Approximate values: calculated results with some random noise added.

Method: approximate r2SCAN with HSE06 band edges; property: n-type SBH; structure: the silicon (001)/Sc3Si5 interface, with segregated P (remark: this method failed its lab check); value: 0.33 eV.
Going by approximate r2SCAN+rVV10 with HSE06 band edges, the n-type SBH for a Co2FeAl (110) [Fm-3m] contact to calcium chromate (101) [I41/amd] (remark: this method failed a lab check: a barrier's change between two metals on one substrate) should be about 0.6 eV.
In approximate r2SCAN meta-GGA, the energy to transfer the dopant from the GaN interior to the interface associated with Sb substituting for N at the Al0.25Ga0.75N/GaN(0001) heterointerface (areal density 2.85 × 10¹⁴ cm⁻²) is -0.04 eV.
Density functional theory with approximate HSE06 hybrid DFT puts the trap depth Ec − Et (+1/0) for a N–O defect pair (N_P–O_P) in 3C-GaP at about 1.2 eV.
